Formula	Symmetry	System	Functional	Remark	Result
Sr₂ZnCu	P2₁/m	-	ML-r2SCAN	-	density of states at the Fermi level 0.66 per eV per atom
PtGeSe₂	P2₁/c	-	ML-r²SCAN+rVV10	-	E_coh (SOC) 4.06 eV/atom
BaLa2Te4	Pnma	-	ML-r²SCAN and r²SCAN+rVV10	-	birefringence δ 0.079
K7NaZn16H8Cl48	P21/c	-	ML-r²SCAN + SOC	-	spin-splitting coefficient α for conduction electrons 0.0000 eV Å
YbBaSi	Imm2	-	ML-r2SCAN	-	interband contribution to ε2 at 3 eV 11.9
InBiTe₂	P3̄m1	-	ML-r²SCAN+rVV10	-	magnetic moment per atom 0.000 Bohr magnetons per atom
AlSb/AlAs0.5625P0.4375 on AlAs0.375P0.625(001)	-	-	ML-HSE06 + SOC	-	estimated band gap of AlAs₀.₅₆₂₅P₀.₄₃₇₅ 2.06 eV
Ge₂SiS₄	P2₁/c	B_Si, in the growth limit that most favours this defect	ML-r²SCAN+rVV10 with HSE06 band edges	further charges may be stable	defect formation energy ΔHD,q (q = +1, EF = EV) 0.71 eV